# Neural-network predictions for materials that may not exist

ML-r2SCAN+rVV10 predicts that a Ba(110)/Al-terminated Ta$_{2}$AlC(0001) (211 MAX structure) stack (remark: this method failed a lab check) has an interfacial work of separation of 1.7 J/m^2.
ML-r2SCAN+rVV10 gives Au(001) on NbO(110) (niobium monoxide structure) (remark: this method failed a lab check) an interfacial work of separation of 2.8 J/m^2.
ML-r2SCAN+rVV10 predicts that a Co(0001)/LiCl(001) (rock salt structure) stack (remark: this method failed a lab check) has an interfacial work of separation of 0.4 J/m^2.
ML-r2SCAN+rVV10 predicts that a Cu(111)/B-terminated AlB$_{2}$(10−14) (aluminium diboride structure) stack (remark: this method failed a lab check) has an interfacial work of separation of 2.9 J/m^2.